These calculated values have been blurred a little, so none is exact

approximate DFT-HSE06 run on o-hafnium oxide (space group Pca2_1), (N_{O}–H_{i}) defect complex finished: transition level above valence band (+2/0) = 1.84 eV
approximate DFT-HSE06 run on α-alumina, (F_{O}–Zr_{Al}) defect complex finished: binding energy (positive if they attract) (Fermi level at mid-gap) = -0.65 eV
approximate DFT-HSE06 run on 4H-SiC (space group P63mc), interstitial F next to interstitial F finished: binding energy (positive if they attract) (F_i(-1) + F_i(-1) → F_i–F_i(-2)) = -0.33 eV
approximate DFT-HSE06 run on HZO (HfZrO4) (space group Pc), (N_{O}–Y_{Hf}) defect complex, an ordered alloy (remark: N_O–Y_Hf(+1) is lower with its parts further apart) finished: transition level above valence band (+2/+1) = 1.78 eV